compound, space group, case, theory, remark, result
tetragonal Ti2CrMnIr2Ga2, #115, -, ML-DFT-r2SCAN, -, plasma energy ħω_p 2.24 eV
Fe (100)/monolayer antimonene, -, -, ML-r²SCAN+rVV10, -, unrelaxed work of adhesion 2.68 J/m²
KNb0.75Sb0.25O3/Sr0.5Pb0.5SnO3 on Ca0.5Pb0.5HfO3(001), -, -, an ML model of a dielectric-dependent hybrid+SOC, this method failed a lab check, ΔEc (Sr0.5Pb0.5SnO3 relative to KNb0.75Sb0.25O3) 0.74 eV
interface of AlP0.125As0.875 with GaSb0.1875As0.8125 (substrate: GaAs(001)), -, -, ML-HSE06+SOC, this method failed a lab check, ΔEv (AlAs0.875P0.125 relative to GaAs0.8125Sb0.1875) -0.96 eV
monoclinic potassium thallium scandium selenide (KTlSc2Se4), #15, -, ML-r²SCAN+rVV10, -, me* 1.02 m_e
trigonal Np-Zr-Ti-Bi compound NpZrTi2Bi2, #164, -, ML-DFT-r2SCAN, -, heat of formation -0.31 eV atom⁻¹
monoclinic H4C8BrOF2, #11, -, ML-DFT-HSE06, -, predicted band-gap energy 2.74 eV
monoclinic ordered SrGeAs1.5P0.5, #5, -, ML-r²SCAN+rVV10, -, bulk modulus K 46.0 GPa
melt-quenched amorphous 78HfO2·14Al2O3·7.9Sc2O3, -, -, ML-r²SCAN+rVV10, a learned potential made the glass, mass density (ρ) 7.71 g/cm^3
amorphous Zn86Hf9Si5 oxide, -, -, ML-r²SCAN+rVV10, a learned potential made the glass, mass density (ρ) 5.89 g/cm^3
interface of Mg0.75Cd0.25S with Al0.9375In0.0625As (substrate: Si0.5Ge0.5(110)), -, -, ML-HSE06+SOC, this method failed a lab check, ΔEc (In0.0625Al0.9375As relative to Cd0.25Mg0.75S) 0.06 eV
"crystalline NbTaN2/a-ZrO2, with 2 interfacial O atoms per nm²", -, -, ML-DFT-r2SCAN, a learned potential made the glass, unrelaxed W_sep 4.08 J/m²
monoclinic ruthenium iridium oxide (RuIrO3), #14, -, ML-DFT-HSE06, -, predicted band-gap energy 0.42 eV
monoclinic thorium tantalum oxide (ThTa2O7), #12, niobium dopant on a thorium site (NbTh), ML-DFT-HSE06, further charges may be stable, (+/0) CTL above the VBM 3.21 eV
cubic barium carbonate (BaCO3), #216, "(110)-oriented surface, from the bulk band edges", ML-DFT-r2SCAN, -, VBM depth below vacuum 5.59 eV
YScNi2B2C2, P4mm, -, ML-DFT-r2SCAN, -, predicted band-gap energy 0.00 eV